Machine-learning estimates for possibly hypothetical materials (not simulated directly)

When CaCu2Te2 (space group R-3m) is calculated with ML-DFT-HSE06, the predicted band gap is 1.65 eV.
We ran ML-DFT-r2SCAN on the neutral oxygen vacancy (V_{O}) in K4Ge2O19B8H2 (space group C2/c) (O-rich) and found that its defect formation energy is 3.60 eV.
When sulfur at an interstitial site (S_{i}) in ruthenium tetraphosphide (RuP4) (space group P-1) (in the growth that favours it most) is calculated with ML-r²SCAN with HSE06 band edges (remark: further charges may be stable), the formation energy with Fermi level in mid gap is 3.46 eV.
When R-3m LiCoO2(10-14) on R3m BaTiO3(11-20) is calculated with ML-r²SCAN+rVV10 with HSE06 band edges, the valence offset (film less substrate) is 1.41 eV.